Surrogate-model predictions

We ran surrogate HSE06 hybrid DFT on the (Si_{Ga} + O_{i}) complex in IGZO (InGaZnO4) in No. 10 (an ordered alloy) and found that its binding energy of the complex ((Si_{Ga}–O_{i})′ formed from Si_{Ga}^• + O_{i}′′, isolated defects minus complex) is 0.98 eV.
We ran surrogate HSE06 hybrid DFT on the (Fe_{Hf} + Cr_{i}) complex in m-hafnium dioxide and found that its binding energy of the complex (neutral defects, isolated defects minus complex) is 4.17 eV.
We ran ML-predicted HSE06 hybrid DFT on C on O's site next to Te on O's site in Si2N2O in Cmc21 and found that its binding energy of the complex (neutral defects, isolated defects minus complex) is 0.87 eV.
When Mg on Al's site next to interstitial Li in rhombohedral LaAlO3 in R-3c is calculated with ML-predicted HSE06 hybrid DFT (remark: shallow levels aren't counted), the ε(+/0) − Ev is 0.19 eV.